A fitted model's guesses for real and hypothetical materials (not simulated directly)

[ML-r2SCAN+rVV10] a-Ag4S7Se85Sn4 (remark: a learned potential made the glass): energy of formation ΔEf = 0.07 eV per atom